CaSiTe3As4 (I-42d)
functional: ML-HSE06
predicted bandgap: 1.30 eV

ordered In1.5Ga0.5O3 (#8)
functional: ML-HSE06
predicted bandgap: 2.67 eV

LaRu3Rh3As4 (#187)
functional: ML-HSE06
predicted bandgap: 0.00 eV

ordered Mg0.75Hg0.25Se0.75S0.25 (#149)
functional: ML-G0W0 with spin-orbit coupling
predicted bandgap: 2.84 eV

Ca3C3Se (P3m1)
functional: ML-HSE06
predicted bandgap: 1.97 eV

NaLiWO4 (P4122)
functional: ML-DD-r2SCANH with spin-orbit coupling
predicted bandgap: 8.06 eV

Y3Zn13 (#38)
functional: ML-HSE06
predicted bandgap: 0.00 eV

ordered LuAl1.5In0.5Ga3O9 (#31)
functional: ML-DD-RSH-CAM with spin-orbit coupling
predicted bandgap: 6.22 eV